| Crystal | Symmetry | System | Theory | Remark | Result |
|---|---|---|---|---|---|
| La2Sn5 on CdZnTe2(001) | - | - | ML-DFT-r2SCAN | - | interfacial energy γ -0.4 J/m^2 |
| InGaN2 | Pna21 | Ga migration by the vacancy mechanism, charge: 3, path: the easiest | ML-HSE06 on a learned potential's paths | - | migration energy 2.5 eV |
| orthorhombic SrMg3Ga4Ag4 | Pnma, no. 62 | - | ML-r2SCAN+rVV10 | - | heat of formation -0.2 eV/atom |
| tetragonal Sc2GeO2 | I4/mmm, no. 139 | (001) slab | ML-DFT-r2SCAN | - | E_surf 1.1 J/m^2 |
| Al2ZnInPSe4 | R3m | - | ML-GW (G₀W₀@HSE06) | - | estimated E_g 2.7 eV |
| tungsten-tantalum-molybdenum-boron glass (40 at.% W, 11 at.% Ta, 7 at.% Mo and 42 at.% B) | - | - | ML-DFT-r2SCAN | a learned potential made the glass | density ρ 14.5 g cm⁻³ |
| LaInO3/La0.5Bi0.5ScO3 on LSAT(001) | - | - | an ML model of a dielectric-dependent hybrid+SOC | this method failed a lab check | valence-band offset (LaInO3 minus La0.5Bi0.5ScO3) -0.6 eV |
| La6RhBi2 | P-62m | (10-11) surface | ML-r2SCAN+rVV10 | - | E_surf 0.9 J/m^2 |
| hexagonal K5V3Cl12 | P-62m, no. 189 | - | ML-r2SCAN+U | - | intraband plasma frequency 0.3 eV |
| ErBiS3 | Pnma | S on Er's site | ML-r2SCAN+rVV10 with HSE06 band edges | further charges may be stable; 4f levels left out | (0/1+) level relative to the valence band maximum 0.9 eV |
| CeTa2 | P6/mmm | Ta and Ce on each other's sites, charge: 0 | ML-DFT-r2SCAN | - | site-exchange energy for two neighboring atoms 1.8 eV |
| V/N-terminated diamond(001) | - | - | ML-r2SCAN with HSE06 band edges | this method failed a lab check | Schottky barrier Φ_n 3.4 eV |
| rhombohedral Na3PdSc3O8 | R-3m, no. 166 | - | ML-DFT-r2SCAN | - | electronic part of the relative permittivity at the r²SCAN level 4.1 |
| orthorhombic RaGe4O9 | Pna2_1, no. 33 | temperature: 300 | ML-DFT-r2SCAN | - | average LTC at room temperature excluding isotope scattering, from r2SCAN Boltzmann transport calculations 2.1 W/(m·K) |
| orthorhombic Sc6Fe2Al | Immm, no. 71 | - | ML-DFT-r2SCAN | - | intraband plasma frequency 1.5 eV |
| InAs/a-Si0.7P0.3O2.15 interface | - | - | ML-r2SCAN with hybrid band edges | a learned potential made the glass; this method failed a lab check | conduction-band offset (Si0.7P0.3O2.15 minus InAs) 5.1 eV |
| Pt3Ta/a-HfSiO4, with 4.5 O/nm² at the interface | - | - | ML-DFT-r2SCAN | a learned potential made the glass; this method failed a lab check | gate electrode EWF 5.5 eV |
| orthorhombic KGe3As3 | Pmn2_1, no. 31 | - | ML-DFT-r2SCAN | - | electronic part of the relative permittivity at the r²SCAN level 9 |
| cubic ZnCd3TeSe3 | P-43m, no. 215 | - | ML-DFT-HSE06 | - | ε_inf 6.5 |
| TaC/SiGe(001) | - | - | ML-r2SCAN with HSE06 band edges | this method failed a lab check | Schottky barrier Φ_n 0.7 eV |
| tetragonal Ru4AuIn5 | P4/mmm, no. 123 | - | ML-DFT-r2SCAN | - | estimated E_g 0.0 eV |
| Y(0001)–BaF2(110) (fluorite structure) interface | - | - | ML-r2SCAN+rVV10 with HSE06 band edges | - | Schottky barrier Φ_n 1.7 eV |
| tetragonal BaSrTi2O6(110) [perovskite (100)] covered by cubic NbC(100) | - | - | ML-r2SCAN+rVV10 | this method failed a lab check | work of separation W_sep 1.7 J/m^2 |
| trigonal Na6Er2UN6 | P-31m, no. 162 | - | ML-DFT-r2SCAN | - | average electron effective mass 4 m₀ |